{"formula": "amorphous ZrLaO3 on GaN", "xc": "ML-r2SCAN with hybrid band edges", "remark": "a learned potential made the glass; this method failed a lab check", "electron barrier [eV]": 1.61}
{"formula": "a-Al0.8Lu0.2O1.5 on top of 4H-SiC", "xc": "ML-r2SCAN with hybrid band edges", "remark": "a learned potential made the glass; this method failed a lab check", "electron barrier [eV]": 0.86}
{"formula": "a-Al0.9Nb0.1O1.6 on top of 1L-MoTe2", "xc": "ML-r2SCAN with hybrid band edges", "remark": "a learned potential made the glass; this method failed a lab check", "electron barrier [eV]": 1.18}
{"formula": "a-Ta0.7Er0.3O1.6N0.4 on top of 4H-SiC", "xc": "ML-r2SCAN with hybrid band edges", "remark": "a learned potential made the glass; this method failed a lab check; 4f levels left out", "electron barrier [eV]": -0.16}
{"formula": "amorphous Lu0.6Hf0.4O1.7 on InAlAs2", "xc": "ML-r2SCAN with hybrid band edges", "remark": "a learned potential made the glass; this method failed a lab check", "electron barrier [eV]": 1.84}
{"formula": "amorphous As0.6Ta0.4O2.5 on GaN", "xc": "ML-r2SCAN with hybrid band edges", "remark": "a learned potential made the glass; this method failed a lab check", "electron barrier [eV]": 1.58}
{"formula": "a-Ge0.9Sb0.1O2.05 on top of Ge", "xc": "ML-r2SCAN with hybrid band edges", "remark": "a learned potential made the glass; this method failed a lab check", "electron barrier [eV]": 1.27}
{"formula": "amorphous Al1O1.09N0.27 on monolayer MoS2", "xc": "ML-r2SCAN with hybrid band edges", "remark": "a learned potential made the glass; this method failed a lab check", "electron barrier [eV]": 2.02}
{"formula": "a-Zr0.6La0.4O1.8 on top of Ga2AsP", "xc": "ML-r2SCAN with hybrid band edges", "remark": "a learned potential made the glass; this method failed a lab check", "electron barrier [eV]": 1.40}
{"formula": "amorphous Mg0.6V0.4O1.6 on monolayer WS2", "xc": "ML-r2SCAN with hybrid band edges", "remark": "a learned potential made the glass; this method failed a lab check", "electron barrier [eV]": 1.22}
{"formula": "amorphous P0.6Al0.4O2.1 on monolayer WS2", "xc": "ML-r2SCAN with hybrid band edges", "remark": "a learned potential made the glass; this method failed a lab check", "electron barrier [eV]": 2.53}
{"formula": "a-Si0.6P0.4O2.2 on top of Si", "xc": "ML-r2SCAN with hybrid band edges", "remark": "a learned potential made the glass; this method failed a lab check", "electron barrier [eV]": 3.41}
{"formula": "a-Ge0.7Al0.3O1.85 on top of GaN", "xc": "ML-r2SCAN with hybrid band edges", "remark": "a learned potential made the glass; this method failed a lab check", "electron barrier [eV]": 1.46}
{"formula": "a-Hf0.6Sm0.4O1.8 on top of GaN", "xc": "ML-r2SCAN with hybrid band edges", "remark": "a learned potential made the glass; this method failed a lab check; 4f levels left out", "electron barrier [eV]": 1.71}
{"formula": "a-Y0.9Ti0.1O1.55 on top of 1L-WS2", "xc": "ML-r2SCAN with hybrid band edges", "remark": "a learned potential made the glass; this method failed a lab check", "electron barrier [eV]": 3.06}
{"formula": "a-Y0.7Ga0.3O1.09N0.27 on top of Ge", "xc": "ML-r2SCAN with hybrid band edges", "remark": "a learned potential made the glass; this method failed a lab check", "electron barrier [eV]": 1.84}
{"formula": "a-Si2Ta2O9 on top of SiGe3", "xc": "ML-r2SCAN with hybrid band edges", "remark": "a learned potential made the glass; this method failed a lab check", "electron barrier [eV]": 1.70}
{"formula": "a-AlYS3 on top of 4H-SiC", "xc": "ML-r2SCAN with hybrid band edges", "remark": "a learned potential made the glass; this method failed a lab check", "electron barrier [eV]": 0.48}
{"formula": "a-P0.8B0.2O2.3 on top of GaN", "xc": "ML-r2SCAN with hybrid band edges", "remark": "a learned potential made the glass; this method failed a lab check", "electron barrier [eV]": 4.89}
{"formula": "a-Zr0.7P0.3O2.15 on top of GaN", "xc": "ML-r2SCAN with hybrid band edges", "remark": "a learned potential made the glass; this method failed a lab check", "electron barrier [eV]": 2.21}
{"formula": "amorphous Hf0.6Sc0.4O1.8 on GaAs", "xc": "ML-r2SCAN with hybrid band edges", "remark": "a learned potential made the glass; this method failed a lab check", "electron barrier [eV]": 2.07}
{"formula": "a-Si0.9Y0.1O1.95 on top of InGaAs2", "xc": "ML-r2SCAN with hybrid band edges", "remark": "a learned potential made the glass; this method failed a lab check", "electron barrier [eV]": 4.48}
{"formula": "amorphous Sb0.6Hf0.4O2.3 on 4H-SiC", "xc": "ML-r2SCAN with hybrid band edges", "remark": "a learned potential made the glass; this method failed a lab check", "electron barrier [eV]": -0.55}
{"formula": "amorphous Zr0.9Sc0.1O1.95 on 4H-SiC", "xc": "ML-r2SCAN with hybrid band edges", "remark": "a learned potential made the glass; this method failed a lab check", "electron barrier [eV]": 0.32}
{"formula": "a-Ba0.5Si0.5O1.09N0.27 on top of GaN", "xc": "ML-r2SCAN with hybrid band edges", "remark": "a learned potential made the glass; this method failed a lab check", "electron barrier [eV]": 1.90}
{"formula": "a-Nb0.7Zr0.3O2.35 on top of 4H-SiC", "xc": "ML-r2SCAN with hybrid band edges", "remark": "a learned potential made the glass; this method failed a lab check", "electron barrier [eV]": -0.15}
{"formula": "amorphous Ba0.9Si0.1O1.1 on 4H-SiC", "xc": "ML-r2SCAN with hybrid band edges", "remark": "a learned potential made the glass; this method failed a lab check", "electron barrier [eV]": -0.11}
{"formula": "amorphous Er0.6Al0.4O1.5 on SiGe3", "xc": "ML-r2SCAN with hybrid band edges", "remark": "a learned potential made the glass; this method failed a lab check; 4f levels left out", "electron barrier [eV]": 2.52}
{"formula": "a-Ga0.8Si0.2O1.37N0.15 on top of Ge", "xc": "ML-r2SCAN with hybrid band edges", "remark": "a learned potential made the glass; this method failed a lab check", "electron barrier [eV]": 0.89}
{"formula": "amorphous Ga1O0.91N0.39 on 4H-SiC", "xc": "ML-r2SCAN with hybrid band edges", "remark": "a learned potential made the glass; this method failed a lab check", "electron barrier [eV]": -1.25}
{"formula": "a-SiO1.22N0.52 on top of 1L-MoS2", "xc": "ML-r2SCAN with hybrid band edges", "remark": "a learned potential made the glass; this method failed a lab check", "electron barrier [eV]": 2.70}
{"formula": "a-Ta0.8Si0.2O1.46N0.63 on top of 4H-SiC", "xc": "ML-r2SCAN with hybrid band edges", "remark": "a learned potential made the glass; this method failed a lab check", "electron barrier [eV]": -0.02}